Approximate values: calculated results with some random noise added.

Note that the approximate DFT-HSE06 site-energy difference ΔE (In₀.₅Al₀.₅As interior − In₀.₅Ga₀.₅As interior) for Mg_Al, Mg_Ga or Mg_In at the In₀.₅Al₀.₅As/In₀.₅Ga₀.₅As(001) interface (1.44×10¹⁴ cm⁻²) is about 0.14 eV.
With the approximate HSE06 + spin-orbit coupling functional, the valence band offset ΔEv (positive if lower in Hg₀.₁₂₅Cd₀.₈₇₅S) for MgSe/Hg0.125Cd0.875S on InP(001) works out to about -0.36 eV.
What does approximate DFT-r2SCAN give for the metastable E(0/+) - E_VBM of a defect pair of interstitial O and Y-site Si in cubic yttrium sesquioxide (No. 206) (remark: the host may rearrange around Si_Y–O_i(0))? about 1.24 eV.
Question: For migration of the B_{Y}–Va_{Y} pair in cubic yttrium sesquioxide (No. 206, bixbyite, triply negative), what is the maximum saddle-point energy of jumps in which the solute moves in approximate DFT-r2SCAN? Answer: about 2.3 eV.
In approximate r2SCAN (Ansatz, on VASP's structure, k points: 4, spin orbit: False), the ΔΦBn associated with In for Si in plane 2 (site 2, with 4 Si as neighbours) at a contact of amorphous Ti0.33Si0.67 on Si, sample 4 is 0.25 eV.
Estimated E_CBM - E(3−/2−) for a defect pair of H in an interstitial position and a vacancy in diamond (carbon) (remark: v_C–H_i(-3) may not be converged) (approximate DFT-HSE06): -0.32 eV.
Entry for a defect pair of a vacant O site and a vacant O site in sapphire (aluminum(III) oxide): approximate DFT-HSE06 complex binding energy for EF = Ev + Eg/2 (positive = bound) = about 0.8 eV.
For the vacancy–solute binding energy (positive values indicate attraction) for migration of the Pt_{Ru}–Va_{Ru} pair in hexagonal elemental ruthenium (No. 194, hcp), the approximate DFT-r2SCAN value is about 0.3 eV.
As for P for Ge in plane 3 (site 4, with 3 Ge and 1 Si as neighbours) at a contact of amorphous Ti0.50(Si,Ge)0.50 on Si0.5Ge0.5, sample 4, the ΔE_seg (bulk reference) with approximate r2SCAN (VASP, relaxed, force limit: 0.01) comes out at about -0.4 eV.
